Machine-learning estimates for possibly hypothetical materials

Calculations on Ta2Ni on AlGaSb2(001) with ML-r2SCAN with HSE06 band edges (remark: this method failed a lab check) yield a φBn of 0.57 eV.